ML estimates:

| compound | functional | density [g/cm³] |
|---|---|---|
| amorphous As95La5 oxide | an ML model of a learned potential | 3.68 |
| amorphous Sc24S76 | an ML model of a learned potential | 2.74 |
| amorphous Sc68Y24Ti8 oxynitride with 32% N | an ML model of a learned potential | 4.23 |
| amorphous silicon-arsenic-tellurium-selenium (7 at.% Si, 20 at.% As, 61 at.% Te and 12 at.% Se) | an ML model of a learned potential | 5.10 |
| amorphous antimony-selenium (16 at.% Sb and 84 at.% Se) | an ML model of a learned potential | 4.61 |
| amorphous Si77Al23 oxynitride with 7% N | an ML model of a learned potential | 2.36 |
| amorphous Si₂₆.₈Al₅.₆Mg₂.₈O₆₄.₈ | an ML model of a learned potential | 2.29 |
| amorphous Sb73Al27 oxynitride with 22% N | an ML model of a learned potential | 4.75 |
| amorphous Si₃₃Mg₅.₄O₄₁.₉N₁₉.₇ | an ML model of a learned potential | 2.61 |
| amorphous Si₂₀.₃Sr₁₄.₇Mg₄.₈O₆₀.₂ | an ML model of a learned potential | 3.33 |
| amorphous Al54Si35Sc11 oxide | an ML model of a learned potential | 2.71 |
| amorphous Ge45Si19As5Se31 | an ML model of a learned potential | 4.30 |
| amorphous gallium-silicon-selenium-sulfur (12 at.% Ga, 17 at.% Si, 54 at.% Se and 17 at.% S) | an ML model of a learned potential | 3.36 |
| amorphous tin-silicon-sulfur (26 at.% Sn, 16 at.% Si and 58 at.% S) | an ML model of a learned potential | 3.15 |
| amorphous Si₁₉Sr₁₄.₁Ti₄.₉O₆₂ | an ML model of a learned potential | 3.37 |
| amorphous Al₂₄.₆Si₁₀.₆La₂.₇O₆₂.₁ | an ML model of a learned potential | 3.01 |
| amorphous Al₁₃.₅Si₇.₅Y₇.₅Ta₇.₁O₆₄.₃ | an ML model of a learned potential | 4.47 |
| amorphous Si₁₈.₆La₁₀.₆Mg₈.₇O₆₂ | an ML model of a learned potential | 3.83 |
| amorphous arsenic-antimony-tellurium-selenium (5 at.% As, 10 at.% Sb, 78 at.% Te and 7 at.% Se) | an ML model of a learned potential | 5.81 |
| amorphous gallium-arsenic-selenium-sulfur (15 at.% Ga, 10 at.% As, 35 at.% Se and 40 at.% S) | an ML model of a learned potential | 3.53 |
| amorphous Si₃₄.₃O₅₉.₈N₅.₉ | an ML model of a learned potential | 2.29 |
| amorphous Ge36Si27Te27S10 | an ML model of a learned potential | 4.29 |
| amorphous germanium-tellurium-sulfur (18 at.% Ge, 21 at.% Te and 61 at.% S) | an ML model of a learned potential | 3.24 |
| amorphous Ge26Ga8Te49Se17 | an ML model of a learned potential | 5.09 |
| amorphous Al₁₈Si₁₂Y₇.₅O₆₂.₄ | an ML model of a learned potential | 3.18 |
| amorphous titanium-gallium-arsenic-selenium (15 at.% Ti, 13 at.% Ga, 24 at.% As and 48 at.% Se) | an ML model of a learned potential | 4.44 |
| amorphous Mg₁₆.₄Al₁₂.₇Si₁₁.₉O₅₉.₁ | an ML model of a learned potential | 2.71 |
| amorphous Mg₂₈.₆Si₁₁.₉Sr₃.₅O₅₅.₉ | an ML model of a learned potential | 3.03 |
| amorphous arsenic-tellurium (43 at.% As and 57 at.% Te) | an ML model of a learned potential | 5.42 |
| amorphous Sb70Ta21Y9 oxynitride with 11% N | an ML model of a learned potential | 5.58 |
| amorphous Ge38As7Sb43Te12 | an ML model of a learned potential | 5.57 |
| amorphous Si74Al18Ta8 oxide | an ML model of a learned potential | 2.65 |